Machine-learning estimates, not calculations

cubic diamond (carbon), pair made of vanadium at a substitutional site and a single vacancy by ML-estimated HSE06 -> binding energy of the complex (energy cost of separating the pair) for vanadium(C)′ + V(C)′′ → (vanadium(C)–V(C))′′′ 7.78 eV
argutite (germanium oxide), pair made of an arsenic dopant on a germanium site and a magnesium dopant on a germanium site by ML-predicted HSE06 -> binding energy of the complex (energy cost of separating the pair) for Fermi energy at the valence band edge 0.26 eV
low quartz (silicon dioxide), pair made of a cadmium dopant on a silicon site and a sulfur dopant on an oxygen site by surrogate HSE06 -> binding energy of the complex (energy cost of separating the pair) for Cd(Si)• + S(O)•• → (Cd(Si)–S(O))••• 6.4 eV
cubic gallium(III) arsenide, pair made of an aluminum dopant on a gallium site and a tin dopant on a gallium site by surrogate HSE06 -> binding energy of the complex (energy cost of separating the pair) for Al(Ga)× + Sn(Ga)• → (Al(Ga)–Sn(Ga))• -0.01 eV
zinc-blende ZnS, arsenic interstitial migration, -1 charge state by ML-predicted r2SCAN -> migration barrier 0.75 eV
diamond-cubic germanium, pair made of beryllium at a substitutional site and sulfur at a substitutional site by ML-HSE06 -> binding energy of the complex (energy cost of separating the pair) for Be(Ge)′′ + S(Ge)•• → (Be(Ge)–S(Ge))× 1.41 eV
calcium difluoride (Fm-3m, no. 225), pair made of a phosphorus dopant on a fluorine site and a zirconium dopant on a calcium site by ML-HSE06 (remark: shallow levels aren't counted) -> trap level Et − Ev (2+/+) 3.82 eV
rutile stannic oxide, pair made of a boron dopant on a tin site and interstitial hydrogen by estimated HSE06 -> binding energy of the complex (energy cost of separating the pair) for B(Sn)• + H(i)• → (B(Sn)–H(i))•• 0.61 eV
cubic indium sesquioxide, pair made of a zinc dopant on an indium site and interstitial beryllium by ML-HSE06 -> binding energy of the complex (energy cost of separating the pair) for neutral defects 3.25 eV
wurtzite gallium(III) nitride (P6_3mc, no. 186), pair made of a barium dopant on a gallium site and interstitial gallium by surrogate HSE06 -> binding energy of the complex (energy cost of separating the pair) for Fermi energy at the valence band edge 1.23 eV
Cu2O (Pn-3m), K migration by the interstitial mechanism, cuprite, charge +1 by estimated r2SCAN -> migration barrier 0.24 eV
zinc-blende indium(III) phosphide, pair made of a gallium dopant on a phosphorus site and an oxygen dopant on a phosphorus site by estimated HSE06 (remark: shallow levels aren't counted) -> trap level Et − Ev (+/0) 0.58 eV
zinc-blende ZnTe, chromium interstitial migration, +1 charge state by surrogate r2SCAN -> migration barrier 0.55 eV
2H-WSe2 (P63/mmc), Re on W's site next to W on Se's site by ML-predicted HSE06 (remark: shallow levels aren't counted) -> trap level Et − Ev (+/0) 0.89 eV
corundum aluminium oxide, diffusion of the P(O)-V(O) complex, +1 charge state by estimated HSE06 -> migration barrier 2.65 eV
β-trisilicon tetranitride, sulfur interstitial migration, +2 charge state by ML-predicted r2SCAN -> migration barrier 0.68 eV
ordered zinc-blende Si0.5Ge0.5, aluminum interstitial migration, -1 charge state by estimated r2SCAN -> migration barrier 1.12 eV
anatase titania, zirconium interstitial migration, +2 charge state by estimated HSE06 -> migration barrier 1.35 eV
Cu (Fm-3m), C migration by the vacancy mechanism, fcc, on Cu's site, paired with a vacancy of Cu by ML-r2SCAN -> migration barrier 1 eV
LaAlO3 (R-3c), Cr migration by the interstitial mechanism, rhombohedral, charge 0 by surrogate r2SCAN -> migration barrier 1.52 eV
wurtzite aluminium nitride (P6_3mc, no. 186), pair made of a tungsten dopant on an aluminum site and interstitial nitrogen by surrogate HSE06 -> binding energy of the complex (energy cost of separating the pair) for W(Al)•• + N(i)× → (W(Al)–N(i))•• 2.11 eV
diamond cubic elemental silicon, pair made of sulfur at a substitutional site and interstitial sodium by ML-predicted HSE06 -> binding energy of the complex (energy cost of separating the pair) for S(Si)× + Na(i)• + e⁻ → (S(Si)–Na(i))× 0.78 eV
ZnO (P63mc), Ni migration by the vacancy mechanism, wurtzite, on Zn's site, paired with a vacancy of Zn, charge -1 by surrogate r2SCAN -> migration barrier 1.02 eV
zinc-blende gallium(III) antimonide, sulfur interstitial migration, -2 charge state by ML-estimated r2SCAN -> migration barrier 1.16 eV